All values below are estimates from a machine-learned model of what the named method would give, not calculations or measurements. Some random noise has been added.

What does ML-estimated r²SCAN give for the segregation energy of a substitutional Zn atom located at the Si (100)/Ta0.9Nb0.1O2.5 boundary (remark: an idealized interface; a learned potential made the glass)? -0.10 eV.
Modelling H at an interstitial site at the interface of Sc5Sn3 (relaxed from COD 8104090) on Si (100) (remark: an idealized interface) with ML-estimated r²SCAN, one finds that the dopant segregation energy (positive if the dopant prefers the semiconductor interior to every interface site) is about -1.5 eV.
Entry for a single Bi atom replacing Si at the plane of contact between CaPb3 (relaxed from COD 5910096) and Si (100) (remark: an idealized interface): ML-estimated r²SCAN segregation energy (minimum dopant energy over interface sites minus its energy within the semiconductor) = about -2.1 eV.
Our ML-estimated r²SCAN estimate of the interfacial segregation energy for the Ti (hcp)/Si (100) interface with the N interstitial (remark: an idealized interface) is -2.2 eV.
The ML-estimated r²SCAN functional places the dopant segregation energy for B substituting for Si sitting between the Yb film and the Si (111) surface (remark: an idealized interface) at -0.57 eV.
Note that the ML-estimated r²SCAN segregation energy (best interface site versus semiconductor bulk, negative values favour pile-up) for the TiAl3/Si (100) interface with interstitial Al (remark: an idealized interface) is -1.25 eV.
In the ML-estimated r²SCAN description of Mo at an interstitial site at the Mo/Si (100) interface (remark: an idealized interface), the interface segregation energy is -2.17 eV.
For interstitial Co at the Ge (111) face beneath a layer of WNi4 (remark: an idealized interface), the interface segregation energy (referenced to the dopant inside the semiconductor, negative if the best interface site attracts it) at the ML-estimated r²SCAN level of theory is -1.4 eV.
For substitutional P on the Si site at the interface that Si (110) forms with LaGe (remark: an idealized interface), the segregation energy (negative when the best interface site is more stable than a site inside the semiconductor) expected from ML-estimated r²SCAN is -1.11 eV.
For a system consisting of the Ni_i defect at the Si (100) face beneath a layer of PdAs2 (remark: an idealized interface), the ML-estimated r²SCAN solute segregation energy (energy with the dopant at its preferred interface site less that with it in the semiconductor) is -1.6 eV.
The predicted segregation energy per dopant atom for an interface between Mo2B and Ge (111) containing interstitial W (remark: an idealized interface), using ML-estimated r²SCAN, is -3.9 eV.
Within the ML-estimated r²SCAN approximation, the minimum segregation energy (interface minus semiconductor interior, at the most favourable site) for the Mg_Si substitutional defect at the Al2O3/Si (100) interface (remark: an idealized interface; a learned potential made the glass) takes the value -2.51 eV.
For Te occupying one Si site at the boundary between SiGe (100) and a film of ScPt (relaxed from COD 1523662) (remark: an idealized interface), ML-estimated r²SCAN gives the segregation energy (best interface site versus semiconductor bulk, negative values favour pile-up) as -2.86 eV.
What does ML-estimated r²SCAN give for the bulk-to-interface transfer energy (dopant energy at the best interface site minus that in the semiconductor) of a single B interstitial placed at the Mg2La (relaxed from COD 2206344)-on-Si (111) interface (remark: an idealized interface)? -4.1 eV.
